ML estimates:

| Formula | Functional | Remark | Work of separation W_sep without relaxation [J/m^2] |
|---|---|---|---|
| film of largely disordered NiSc on a-Al2O3 | ML-r²SCAN | a learned potential made the glass | 4.2 |